Estimated by a model fitted to DFT

wurtzite AlN in P63mc, Al atom at an interstitial site next to interstitial Co by ML-HSE06 (remark: shallow levels aren't counted) => energy of the +4/+3 transition below the conduction band bottom 2.97 eV